These calculated values have been blurred a little, so none is exact

alpha-Al2O3 in No. 167, carbon atom occupying an oxygen lattice site complexed with a carbon atom occupying an oxygen lattice site by approximate hybrid DFT (HSE06) (remark: a level of C_O–C_O may be missing) => binding energy for C_{O}[0] + C_{O}[2+] ⇌ (C_{O}–C_{O})[2+] (energy cost of separating the pair) 5.85 eV
c-Si, substitutional carbon complexed with a cobalt interstitial by approximate hybrid DFT (HSE06) => donor level (+/0) above Ev 0.37 eV
bulk 2H-MoS2 in No. 194, germanium hopping between interstitial positions, +2 charge state by approximate hybrid DFT (HSE06) (remark: r2SCAN's barrier changed by -0.16 eV from the smaller supercell to the larger, so it may not be converged in the cell's size) => migration energy in the (0 0 1) plane 1.56 eV
monoclinic HfO2 in P21/c, Sr on Hf's site next to Zr on Hf's site by approximate hybrid DFT (HSE06) => binding energy for Sr_{Hf}[2-] + Zr_{Hf}[0] ⇌ (Sr_{Hf}–Zr_{Hf})[2-] (energy cost of separating the pair) 0.25 eV
C in Fd-3m, N on C's site next to interstitial H by approximate hybrid DFT (HSE06) => binding energy for N_{C}[0] + H_{i}[0] ⇌ (N_{C}–H_{i})[0] (energy cost of separating the pair) 4.16 eV
zinc blende ZnTe in No. 216, lanthanum hopping between interstitial positions, +3 charge state by approximate hybrid DFT (HSE06) (remark: The r2SCAN search in the smaller supercell gave a path whose top lies 0.3 eV above this path's highest saddle in that same cell) => ΔEm for 3D migration 0.6 eV
ordered crystalline ZnGaInO4 in No. 10, manganese hopping between interstitial positions, +3 charge state, unpaired electrons: 4 by approximate DFT (r2SCAN) (remark: In r2SCAN a form with the displaced host atom further from the guest, or the host further rearranged, lies up to 0.1 eV below the lowest compact form) => migration barrier along [0 1 0] 1.4 eV
hexagonal La2O3 in No. 164, fluorine atom occupying an oxygen lattice site complexed with an oxygen self-interstitial by approximate hybrid DFT (HSE06) (remark: the host may rearrange around F_O–O_i(+2); the host may rearrange around F_O–O_i(+1)) => double donor level (2+/+) below Ec 5 eV
cubic BN in No. 216, carbon atom occupying a nitrogen lattice site complexed with a carbon atom occupying a nitrogen lattice site by approximate hybrid DFT (HSE06) => donor level (+/0) above Ev -0.17 eV
alpha-quartz SiO2, fluorine atom occupying an oxygen lattice site complexed with an oxygen monovacancy by approximate hybrid DFT (HSE06) => binding energy for F_{O}[-] + V_{O}[0] ⇌ (F_{O}–V_{O})[-] (energy cost of separating the pair) 0.26 eV
monoclinic ZrHfO4 in No. 7, oxygen–zirconium divacancy, ordered alloy structure by approximate hybrid DFT (HSE06) (remark: v_O–v_Zr(-6) may not be converged; v_Zr can rearrange into a lower defect) => binding energy for V_{O}[2-] + V_{Zr}[4-] ⇌ (V_{O}–V_{Zr})[6-] (energy cost of separating the pair) -0.2 eV
orthorhombic Si2N2O in No. 36, fluorine atom occupying an oxygen lattice site complexed with a hydrogen interstitial by approximate hybrid DFT (HSE06) (remark: the host may rearrange around F_O–H_i(0)) => transition level (2+/0) above Ev 2.25 eV
wurtzite GaN in P63mc, Li on Ga's site next to S on N's site by approximate hybrid DFT (HSE06) => donor level (+/0) above Ev 0.4 eV
beta-Ga2O3 in No. 12, gallium monovacancy complexed with a hydrogen interstitial by approximate hybrid DFT (HSE06) (remark: v_Ga–H_i(+2) can rearrange into a lower defect; the host may rearrange around v_Ga–H_i(+2); the host may rearrange around v_Ga–H_i(+1); v_Ga–H_i can rearrange into a lower defect) => double donor level (2+/+) above Ev 0.31 eV
bixbyite Y2O3 in No. 206, phosphorus hopping between interstitial positions, -1 charge state by approximate DFT (r2SCAN) => ΔEm for 3D migration 1.65 eV
rhombohedral AlLaO3 in No. 167, silicon atom occupying an aluminum lattice site complexed with a lanthanum monovacancy by approximate hybrid DFT (HSE06) => double acceptor level (-/2-) above Ev 0.23 eV
bixbyite In2O3, germanium atom occupying an indium lattice site complexed with a germanium atom occupying an indium lattice site by approximate hybrid DFT (HSE06) => binding energy for Ge_{In}[+] + Ge_{In}[+] ⇌ (Ge_{In}–Ge_{In})[2+] (energy cost of separating the pair) -0.39 eV
zinc blende AlAs in No. 216, copper hopping between interstitial positions, +1 charge state by approximate DFT (r2SCAN) => ΔEm for 3D migration 0.36 eV
zinc blende SiC, phosphorus atom occupying a silicon lattice site complexed with a carbon monovacancy by approximate hybrid DFT (HSE06) => binding energy for p-type limit, EF = Ev (energy cost of separating the pair) -0.92 eV
m-ZrO2, lanthanum atom occupying a zirconium lattice site complexed with a tantalum atom occupying a zirconium lattice site by approximate hybrid DFT (HSE06) => binding energy for La_{Zr}[-] + Ta_{Zr}[0] ⇌ (La_{Zr}–Ta_{Zr})[-] (energy cost of separating the pair) -0.08 eV
cuprite Cu2O in No. 224, zinc hopping between interstitial positions, +2 charge state by approximate DFT (r2SCAN) (remark: In r2SCAN a form with the displaced host atom further from the guest, or the host further rearranged, lies up to 0.1 eV below the lowest compact form; The lowest form's or the saddle's largest moves, in the smaller cell and then in HSE06, add up to over 0.8 Å, so HSE06's value is less sure) => ΔEm for 3D migration 0.31 eV
CuAu-I ordered InGaAs2 in P-4m2, S on As's site next to a vacancy of In, an ordered alloy by approximate hybrid DFT (HSE06) (remark: v_In can rearrange into a lower defect) => binding energy for p-type limit, EF = Ev (energy cost of separating the pair) 0.89 eV
Rh in Fm-3m, Nb migration by the vacancy mechanism, fcc, on Rh's site, paired with a vacancy of Rh by approximate DFT (r2SCAN) => ΔEm for 3D migration 2.35 eV
tetragonal TiSrO3, oxygen monovacancy complexed with a hydrogen interstitial by approximate hybrid DFT (HSE06) (remark: sensitive to the host's soft mode; the perfect host can distort, which the reference lacks; the atom fills the vacancy) => binding energy for V_{O}[2+] + H_{i}[+] + 2 e⁻ ⇌ (V_{O}–H_{i})[+] (energy cost of separating the pair) 2.19 eV
wurtzite BeO, boron atom occupying a beryllium lattice site complexed with a lithium atom occupying a beryllium lattice site by approximate hybrid DFT (HSE06) => transition level (0/2-) above Ev 7.86 eV
wurtzite AlN in No. 186, hydrogen interstitial complexed with a hydrogen interstitial by approximate hybrid DFT (HSE06) => binding energy for neutral defects (energy cost of separating the pair) 3.34 eV
wurtzite ZnO in P63mc, Ag on Zn's site next to interstitial Zn by approximate hybrid DFT (HSE06) => binding energy for neutral defects (energy cost of separating the pair) 3.77 eV
2H-WS2 in No. 194, carbon atom occupying a sulfur lattice site complexed with an oxygen atom occupying a sulfur lattice site by approximate hybrid DFT (HSE06) (remark: C_S–O_S(-1) has its parts in two layers) => double acceptor level (-/2-) above Ev 1.68 eV
zircon-type HfSiO4, titanium atom occupying a hafnium lattice site complexed with an oxygen monovacancy by approximate hybrid DFT (HSE06) => donor level (+/0) below Ec 3.23 eV
zinc blende CdTe in No. 216, sodium atom occupying a cadmium lattice site complexed with a phosphorus atom occupying a tellurium lattice site by approximate hybrid DFT (HSE06) (remark: the host may rearrange around Na_Cd–P_Te(0); a lower state of Na_Cd–P_Te(0) may be missing) => acceptor level (0/-) above Ev 0.76 eV
α-SnO, fluorine atom occupying an oxygen lattice site complexed with a hydrogen interstitial by approximate hybrid DFT (HSE06) => binding energy for p-type limit, EF = Ev (energy cost of separating the pair) 0.16 eV
CaF2 in Fm-3m, La on Ca's site next to a vacancy of Ca by approximate hybrid DFT (HSE06) (remark: the host may rearrange around La_Ca–v_Ca(+2); a lower state of La_Ca–v_Ca(+2) may be missing; the host may rearrange around v_Ca(+1); a lower state of v_Ca(+1) may be missing) => binding energy for La_{Ca}[+] + V_{Ca}[+] ⇌ (La_{Ca}–V_{Ca})[2+] (energy cost of separating the pair) -0.32 eV